Rough figures, taken from calculations and perturbed at random.

The approximate dielectric-dependent hybrid + spin-orbit coupling data give the hole barrier from the first layer into the second for the β-(InxGa1−x)2O3 (x = 0.25)/β-Al0.75In0.5Ga0.75O3 heterojunction grown on β-Al0.75In0.5Ga0.75O3(001) (remark: this method failed a lab check: barrier for holes) as about 0.0 eV.
Evaluating the hole barrier from the first layer into the second for the CdxMg1−xS (x = 0.125)/ZnxCd1−xSe (x = 0.875) heterojunction grown on GaAs(001) with approximate HSE06 + spin-orbit coupling gives about -1.39 eV.
Entry for the NaSbO3/SrTiO3 heterojunction grown on SrTiO3(001): approximate dielectric-dependent hybrid + spin-orbit coupling hole barrier from the first layer into the second = -1.04 eV.
Question: For the GaAs1−xSbx (x = 0.125)/AlAs heterojunction grown on GaAs(110), what is the hole barrier from the first layer into the second in approximate HSE06 + spin-orbit coupling? Answer: about 0.91 eV.
Our approximate HSE06 + spin-orbit coupling estimate of the hole barrier from the first layer into the second for the In0.0625Ga0.9375P0.6875Sb0.3125/AlxGa1−xAs (x = 0.0625) heterojunction grown on Al0.3125Ga0.6875As(001) is 0.26 eV.
If approximate HSE06 + spin-orbit coupling is used for the Zn0.0625Cd0.9375S0.125Se0.5625Te0.3125/Zn0.625Mg0.375Se0.375Te0.625 heterojunction grown on GaSb(110), the resulting hole barrier from the first layer into the second is about 0.2 eV.
Entry for β-Al0.75Ga1.25O3/β-Al1.5In0.5O3 on β-Al1.5In0.5O3(010) (remark: this method failed a lab check: barrier for holes): approximate dielectric-dependent hybrid + spin-orbit coupling hole barrier from the first layer into the second = 0.3 eV.
With the approximate dielectric-dependent hybrid + spin-orbit coupling functional, the hole barrier from the first layer into the second for the La0.5Bi0.5Ga0.25Sc0.75O3/SrxPb1−xHfO3 (x = 0.5) heterojunction grown on La0.5Bi0.5Ga0.25Sc0.75O3(001) works out to about 0.12 eV.
